Estimates, from a fitted model

Columns: ML-estimated phonon thermal conductivity [W m⁻¹ K⁻¹]; ML-estimated volume per atom [Å³]; ML-estimated formation enthalpy [eV/atom]; ML-estimated highest Raman-active frequency [cm^-1]
AgMgP is 1.78 17.99 -0.42 302
Ba0.893Ca0.047Cr4Sb12.08 is 1.52 24.6 -0.22 232
NiCuSe2 is 3.72 17.91 -0.29 244
AlEu3As3 is 1.59 27.5 -1.3 285
Zr0.8Ce0.2O2 is 3.85 12.01 -3.8 731
CNiSn is 8.9 13.58 0.13 649
In2SiAg2S6 is 1.11 22.4 -0.63 534
CoTaSi is 19.7 13.30 -0.67 457
Hf5Ge1.5Si1.5 is 13.1 18.59 -0.8 356
K3BSb2 is 0.67 35.5 -0.35 866
ZrRhSb6 is 1.79 24.3 -0.45 221
Bi2Ba2Sr is 1.00 44.0 -1.1 118
Pnma SbTeP is 1.69 27.4 -0.04 328
HgCs2GeTe4 is 0.296 39.1 -0.63 237
CuPtAs2 is 3.22 16.94 -0.31 256
TiSiSb is 10.0 17.93 -0.54 361
GeTe3Sb is 0.75 31.3 -0.13 266
BiPdTi is 3.07 20.0 -0.42 221
FeSb2Se is 2.90 22.0 -0.25 260
Ba3Si2Sb4 is 1.29 35.3 -0.80 386
SnHgLi2Te4 is 0.77 31.4 -0.53 334
InZnSn is 1.74 23.2 -0.04 145
SiMo2SeO7 is 3.32 15.68 -2.0 1073
Co0.1ErLuNi0.9 is 2.53 22.3 -0.35 200
Sn3Na6As5 is 1.29 26.0 -0.42 239
CoRuSb6 is 3.05 23.3 -0.18 262
Nb0.86Co0.96Rh0.04Sb is 4.11 17.67 -0.36 279
LiTe is 1.28 25.2 -0.8 292
Ta6La7Na6Te10S21 is 1.32 25.8 -1.5 364
Ir2NbAl is 8.6 14.92 -0.73 304
Zn2Ge5SeO9 is 3.32 13.93 -1.7 805
In6K11P9 is 1.55 29.7 -0.51 290